Estimated by a model fitted to DFT

Crystal; Symmetry; System; Functional; Binding energy (positive if they attract) (F_i(-1) + Fe_i(0) → F_i–Fe_i(-1)) [eV]
monoclinic HfO2; P21/c; F interstitial paired with an extra, interstitial Fe atom; ML-predicted HSE06; 0.31